Estimates, from a fitted model

Each compound, then its ML-estimated Vickers hardness [GPa]
cubic intermetallic Mg₂Zn₁₀.₉₇Ir₀.₀₃ [Pm3̄, No. 200], 4.2
NdSrSi (neodymium strontium silicide), 2.6
Zr₂SEr, 4.4
Ce₀.₉Pr₀.₁C₀.₉₉ (cerium praseodymium carbide), 6.7
cubic intermetallic Ni₀.₃₈₄Mg₀.₀₁₆Fe₀.₄Cr₀.₂ [Fm3̄m, No. 225], 1.8
SrZnTmS3, 3.1
Ti₀.₅₅W₀.₄₅C (titanium tungsten carbide), 33
Bi₂Pb₂S₃O₂, 1.0